Properties predicted by machine learning for possibly hypothetical materials (not simulated directly).

* Pt(001)/W₂B(101) (CuAl2 structure): ML-r²SCAN+rVV10 (remark: this method failed a lab check) interfacial work of separation 5.49 J/m2
* Al₃Sc(111)/BaF₂(110) (fluorite structure): ML-r²SCAN+rVV10 (remark: this method failed a lab check) interfacial work of separation 0.51 J/m2
* Zn(0001)/SrO(001) (rock salt structure): ML-r²SCAN+rVV10 (remark: this method failed a lab check) interfacial work of separation 0.81 J/m2
* Ga(010) on MgAl2O4(001) (spinel structure): ML-r²SCAN+rVV10 (remark: this method failed a lab check) interfacial work of separation 0.42 J/m2